Surrogate-model predictions

When Re hopping via vacancies in ZnTe [F-43m] (zinc-blende, on Zn's site, paired with a vacancy of Zn, charge -1) is calculated with estimated r2SCAN, the long-range migration barrier is 1.81 eV.
When interstitial As atoms, q = +3 in zircon, ZrSiO4 is calculated with surrogate r2SCAN, the migration barrier is 1.29 eV.
We ran surrogate HSE06 on mobile interstitial Sb carrying total charge -1 in garnet Y3Al5O12 and found that its kinetic barrier to long-range diffusion is 0.64 eV.
When interstitially diffusing Ta in the +3 charge state in zinc-blende GaAs is calculated with surrogate HSE06, the hopping barrier for long-range diffusion is 1.81 eV.
We ran ML-predicted r2SCAN on Mn on interstitial sites carrying total charge +4 in bixbyite In2O3 and found that its kinetic barrier to long-range diffusion is 1.32 eV.
We ran ML-predicted r2SCAN on the Ni_C–V_C complex [+2] in SiC [P63mc] (4H) and found that its energy barrier for diffusion (excluding formation) is 5.23 eV.
We ran estimated HSE06 on vacancy-mediated La_Zn (V_Zn partner) [-1] in zinc-blende ZnS and found that its migration barrier is 1.77 eV.
When S_O bound to a nearest-neighbour O vacancy in the 0 charge state in SnO2 [P42/mnm] (rutile) is calculated with surrogate HSE06, the long-range migration barrier is 3.25 eV.